Estimates, from a fitted model

For each compound: ML-estimated high-frequency dielectric constant; ML-estimated bulk modulus [GPa]; ML-estimated Debye temperature [K]
Fe2Sb2O7: 4.41 180 525
Ba2Cu(ClO)2: 4.36 55 263
BeRe2O8 (beryllium perrhenate): 3.37 28 267
SrPd3F14: 2.88 25 236
CaZn2F6: 2.06 77 394
NaCl0.6Br0.4: 2.49 24 266
Rb2(TeO2)3(V2O7)2: 3.93 52 356
Fe0.18Co0.82Sb2O4: 4.55 52 255
TlAlS2: 6.0 33 200